* amorphous 63B2O3·37Sc2O3: ML-r²SCAN+rVV10 (remark: a learned potential made the glass) E 78 GPa